Estimates only: a machine-learned model predicted what each named method would give, and no value below is a calculation or measurement. Some random noise has been added.

[ML-estimated HSE06] The neutral binding energy (referenced to the two isolated neutral defects, positive if pairing is favoured) for silicon containing a single Se atom replacing Si and a substitutional Ca atom as nearest neighbours is 2.76 eV.
Using ML-estimated HSE06, we find that the pair dissociation energy (energy needed to split the neutral pair into isolated neutral defects) for O on the Si sublattice and S at an interstitial site on neighbouring sites in Si (Fd-3m) is 3.1 eV.
In this work, the complex binding energy (sum of the two neutral formation energies minus that of the neutral pair) for one Na atom in an interstitial position immediately neighbouring a single Ag interstitial in Si at the ML-estimated HSE06 level is 0.4 eV.
The ML-estimated HSE06 data give the incremental interstitial binding energy for Ge (Fd-3m) containing the Li interstitial attached to a dopant-vacancy complex of composition Al4V (remark: all defects neutral) as 1.01 eV.
The ML-estimated HSE06 prediction for the association energy (energy released on pairing, with all species neutral) of the first-neighbour pair formed by As substituting for Si and substitutional P on the Si site in SiGe (F-43m) is 0.56 eV.
Within ML-estimated HSE06, the neutral-pair binding energy (positive when the pair is more stable than its separate neutral parts) for silicon with a single Te atom replacing Si sitting right next to the Ta_i defect comes to about 1.0 eV.
For the 1NN complex of Y occupying one Ge site with a single Nb atom replacing Ge in germanium, ML-estimated HSE06 gives the binding energy (separated minus paired, all defects neutral) as 3.0 eV.
The ML-estimated HSE06 value of the neutral complex binding energy for the 1NN complex of the Co interstitial with substitutional Nb in Si is about 1.9 eV.
The interstitial binding energy (relative to the existing neutral cluster and a distant neutral interstitial, positive if bound) that ML-estimated HSE06 assigns to the defect in Ge (Fd-3m) made by adding Ti at an interstitial site to a cluster of one S substituted next to a vacancy is about 3.2 eV.
For W occupying one Ge site in the first coordination shell of one vanadium atom in place of a host Ge atom in SiGe, the binding energy (energy released when two neutral defects form a neutral pair) expected from ML-estimated HSE06 is about 1.5 eV.
Based on ML-estimated HSE06, the capture energy (drop in energy on adding one neutral interstitial to the neutral cluster) for an interstitial S atom added to the dopant-decorated vacancy AlV in Ge (Fd-3m) is estimated at 3.4 eV.
In ML-estimated HSE06, the binding energy (energy released when two neutral defects form a neutral pair) associated with a complex of the S interstitial and one Fe atom in an interstitial position at nearest-neighbour separation in Ge (Fd-3m) is 1.1 eV.
Density functional theory with ML-estimated HSE06 puts the defect-pair binding energy for the N_Si substitutional defect adjacent to an interstitial W atom in SiGe (F-43m) (remark: all defects neutral) at about 2.4 eV.
ML-estimated HSE06 puts the binding energy of the added interstitial for the defect in Si made by adding the Cl_i defect to a dopant-vacancy complex of composition Be4V (remark: all defects neutral) at 5.8 eV.
For the Na interstitial directly beside interstitial B in silicon, the defect-pair binding energy (all species neutral, positive for attraction) at the ML-estimated HSE06 level of theory is 2.0 eV.
With ML-estimated HSE06, the trapping energy (energy released when the neutral cluster binds one more neutral interstitial) for a single O interstitial added to the As4V cluster in Si (Fd-3m) is 0.89 eV.
Density functional theory with ML-estimated HSE06 puts the stepwise interstitial binding energy for interstitial C held at a vacant site bordered by three Se in substitutional positions in germanium (remark: all defects neutral) at about 1.3 eV.
